Machine-learning estimates, not calculations

film of orthorhombic TiSi (001) on cubic PtSn<sub>2</sub> (110) by ML-predicted r2SCAN+rVV10 → work of separation 1.76 J/m²
film of face-centered cubic Pt (111) on trigonal Li<sub>2</sub>CeP<sub>2</sub> (0001) by ML-predicted r2SCAN+rVV10 (remark: this method failed a lab check: work of separation) → work of separation 1.98 J/m²
film of cubic Rb<sub>2</sub>SnCl<sub>6</sub> (111) on cubic ThO<sub>2</sub> (111) by ML-predicted r2SCAN+rVV10 → work of separation 0.45 J/m²
film of α-Al (111) on cubic SrMg (110) by ML-predicted r2SCAN+rVV10 → work of separation 1.49 J/m²
R-3m Sr2NBr(0001) on R-3m YOF(0001) by ML-predicted r2SCAN+rVV10 → work of separation 0.22 J/m²
Fd-3m TiW(110) [bcc (110)] on Pbcn Mo2C(101) by ML-predicted r2SCAN+rVV10 → work of separation 4.93 J/m²
P6/mmm BaAg5(0001) on Fd-3m ZnAl2O4(111) by ML-predicted r2SCAN+rVV10 (remark: this method failed a lab check: work of separation) → work of separation 2.47 J/m²
Fd-3m YPt2(111) on Fm-3m Au(111) by ML-predicted r2SCAN+rVV10 → work of separation 3.08 J/m²
interface between La (111) and Ti-terminated PbTiO<sub>3</sub> (100) by ML-predicted r2SCAN+rVV10 (remark: this method failed a lab check: a work of adhesion's change between two substrates) → work of separation 2.4 J/m²
interface between Cd (0001) and Pd<sub>2</sub>Si (11−21) by ML-predicted r2SCAN+rVV10 (remark: this method has passed no lab check, and failed one on pairs that react) → work of separation 1.78 J/m²
film of cubic Nb<sub>3</sub>Pt (110) on K2NiF4-type Ba<sub>2</sub>ZrS<sub>4</sub> (001) by ML-predicted r2SCAN+rVV10 (remark: this method failed a lab check: work of separation) → work of separation 1.6 J/m²
film of tetragonal Zr<sub>3</sub>Ge (100) on cubic CaF<sub>2</sub> (110) by ML-predicted r2SCAN+rVV10 (remark: this method failed a lab check: work of separation) → work of separation 1.2 J/m²